These calculated values have been blurred a little, so none is exact

With approximate HSE06, we obtain for a complex of N at an O site and Ta at a Hf site in ferroelectric orthorhombic HfO2 (remark: some electrons of N_O–Ta_Hf(-6) may be the host's own; N_O–Ta_Hf(-6) may not be converged; some electrons of Ta_Hf(-5) may be the host's own; Ta_Hf(-5) may not be converged) a complex binding energy for total charge -6 of -0.49 eV.
Calculations on C on O's site next to Si on Ga's site in β-Ga2O3 with approximate HSE06 (remark: C_O–Si_Ga(+5) may not be converged; C_O(+5) may not be converged) yield a binding energy (Fermi level at the host's own trapped hole's level) of -1.29 eV.
With approximate HSE06, we obtain for the Sn_Ga-V_N complex in wurtzite GaN (P63mc) a defect-pair binding energy for Sn_Ga(+1) + v_N(-1) → Sn_Ga–v_N(0) of 1.03 eV.
With approximate HSE06, we obtain for an Al_Si substitution paired with interstitial F in 4H-SiC a fixed-charge binding energy (q = -2) of -0.17 eV.
With approximate HSE06, we obtain for P substituting for Si paired with a vacant Ge site in zinc-blende SiGe (an ordered alloy) (remark: P_Si–v_Ge(-2) can rearrange into a lower defect; P_Si(+1) can rearrange into a lower defect; v_Ge(-3) can rearrange into a lower defect) a binding energy (positive if they attract) (P_Si(+1) + v_Ge(-3) → P_Si–v_Ge(-2)) of 1.78 eV.
With approximate HSE06, we obtain for a complex of substitutional Hf on the Si sublattice and a V_Si vacancy in α-quartz SiO2 (remark: Hf_Si–v_Si(-4) can rearrange into a lower defect; Hf_Si–v_Si(-4) has rearranged away from the named sites; Hf_Si–v_Si(-4) may not be converged; Hf_Si–v_Si can rearrange into a lower defect; v_Si(-4) may not be converged) a binding energy (positive if they attract) (Fermi level at the conduction band's bottom) of 1.44 eV.
Calculations on interstitial H next to substitutional Ga on the In site in bixbyite In2O3 with approximate HSE06 yield a pair binding energy at total charge +1 of 0.28 eV.
Calculations on the V_As defect in the first coordination shell of S substituting for As in cubic GaAs with approximate HSE06 (remark: S_As–v_As can rearrange into a lower defect; v_As can rearrange into a lower defect) yield a fixed-charge binding energy for S_As(+1) + v_As(+1) → S_As–v_As(+2) of -0.25 eV.
With approximate HSE06, we obtain for Al substituting for Zr immediately neighbouring the F interstitial in monoclinic ZrO2 (remark: Al_Zr–F_i(0) can rearrange into a lower defect; Al_Zr–F_i can rearrange into a lower defect; the host may rearrange around Al_Zr(+1); F_i(+1) can rearrange into a lower defect; F_i can rearrange into a lower defect) a complex binding energy with E_F at the host's own trapped hole's level of 1.37 eV.
Calculations on the Se_S-Ti_Mo complex in 2H-MoS2 (P63/mmc) with approximate HSE06 yield a complex binding energy, Se_S(0) + Ti_Mo(-2) → Se_S–Ti_Mo(-2) of 0.27 eV.
Calculations on the nearest-neighbour configuration of Al on the Y sublattice and substitutional Zr on the Y site in cubic Y2O3 with approximate HSE06 yield a binding energy (positive if they attract) (Al_Y(0) + Zr_Y(+1) → Al_Y–Zr_Y(+1)) of 0.09 eV.
Calculations on a complex of Al at a Sn site and In replacing a Sn atom in rutile SnO2 with approximate HSE06 yield a defect-pair binding energy for Al_Sn(0) + In_Sn(-1) → Al_Sn–In_Sn(-1) of 0.43 eV.
Calculations on C at a S site next to Ta replacing a W atom in 2H-WS2 (P63/mmc) with approximate HSE06 yield a complex binding energy, C_S(-1) + Ta_W(-1) → C_S–Ta_W(-2) of -0.93 eV.
With approximate HSE06, we obtain for the nearest-neighbour pair of Ge on the Al sublattice and Hf occupying one Al site in alpha-Al2O3 (R-3c) (remark: some electrons of Ge_Al–Hf_Al(-4) may be the host's own; Ge_Al–Hf_Al(-4) may not be converged; the host may rearrange around Ge_Al–Hf_Al(-4); some electrons of Ge_Al(-3) may be the host's own; some electrons of Hf_Al(-2) may be the host's own) a binding energy at E_F = the conduction band's bottom of 1.03 eV.
With approximate HSE06, we obtain for substitutional F on the O sublattice next to a vacancy on the Hf site in zircon-type HfSiO4 (remark: the host may rearrange around F_O–v_Hf(+2); a lower state of F_O–v_Hf(+2) may be missing; the host may rearrange around v_Hf(+1)) a stabilization energy of the pair in F_O(+1) + v_Hf(+1) → F_O–v_Hf(+2) of 1.39 eV.
Calculations on interstitial hydrogen beside substitutional tungsten on the indium sublattice in crystalline InGaZnO4, with Ga and Zn ordered in rows with approximate HSE06 (remark: W_In–H_i(+4) may not be converged; W_In(+3) may not be converged) yield a pair binding energy at total charge +4 of -0.64 eV.
With approximate HSE06, we obtain for Cl on O's site next to Cl on O's site in cuprite Cu2O (remark: the host may rearrange around Cl_O(-1)) an energy released by the reaction Cl_O(-1) + Cl_O(+1) → Cl_O–Cl_O(0) of 1.26 eV.
Calculations on In on Zn's site next to N on Se's site in zinc-blende ZnSe (F-43m) with approximate HSE06 yield a complex binding energy, In_Zn(+1) + N_Se(-1) → In_Zn–N_Se(0) of 0.9 eV.
Calculations on the 1NN complex of the N-on-O substitution with N at a site normally held by O in rhombohedral LaAlO3 with approximate HSE06 yield a charge-conserving binding energy for N_O(-1) + N_O(-1) → N_O–N_O(-2) of -0.42 eV.
With approximate HSE06, we obtain for a complex of a Si atom occupying a Ge site and a H interstitial in rutile GeO2 a binding energy (positive if they attract) (Fermi level at the valence band's top) of 0.05 eV.
Calculations on an extra H atom between lattice sites immediately neighbouring one H atom in an interstitial position in h-BN (P63/mmc) with approximate HSE06 yield a fixed-charge binding energy (q = 0) of 3.1 eV.
With approximate HSE06, we obtain for the nearest-neighbour pair of a vacancy on the Zn sublattice and Sn at a site normally held by Zn in B4 ZnO a binding energy evaluated at the conduction band's bottom of 1.96 eV.
With approximate HSE06, we obtain for the nearest-neighbour configuration of the V_O defect and W on the Hf sublattice in HfZrO4 (Pc) (an ordered alloy) a binding energy (positive if they attract) (W_Hf(-2) + v_O(0) → W_Hf–v_O(-2)) of 1.65 eV.
With approximate HSE06, we obtain for Sn on In's site next to a vacancy of In in In0.5Ga0.5As, with In and Ga in alternate (001) planes (the real alloy is mostly random) (remark: Sn_In–v_In can rearrange into a lower defect; v_In can rearrange into a lower defect) a binding energy of the complex formed via Sn_In(+1) + v_In(-2) + e⁻ → Sn_In–v_In(-2) of 0.36 eV.
Calculations on B on Al's site next to Ga on Al's site in wurtzite AlN with approximate HSE06 yield a binding energy of the neutral pair of 0.45 eV.
Calculations on the N_O-Y_Ti pair in anatase TiO2 with approximate HSE06 (remark: N_O–Y_Ti(+6) may not be converged; the host may rearrange around N_O–Y_Ti(+6); the host may rearrange around N_O(+7); N_O(+7) may not be converged; the host may rearrange around Y_Ti(+1)) yield a binding energy when E_F lies at the host's own trapped hole's level of -0.66 eV.
Calculations on the 1NN complex of substitutional Ti on the Mg site with the Sc_Mg substitutional defect in rock-salt MgO with approximate HSE06 yield a stabilization energy of the pair in Sc_Mg(+1) + Ti_Mg(+1) → Sc_Mg–Ti_Mg(+2) of -0.43 eV.
Calculations on the nearest-neighbour configuration of substitutional P on the Si site and one C atom in place of a host N atom in Si2N2O (Cmc21) with approximate HSE06 yield a charge-neutral pair binding energy of 4.5 eV.
Calculations on a V_W vacancy beside P at a Se site in 2H-WSe2 (P63/mmc) with approximate HSE06 (remark: P_Se–v_W can rearrange into a lower defect) yield an equilibrium binding energy at mid-gap of 0.73 eV.
With approximate HSE06, we obtain for the 1NN complex of one Ag atom in place of a host Zn atom with the V_S defect in zinc-blende ZnS a complex binding energy with E_F at the valence band's top of 0.62 eV.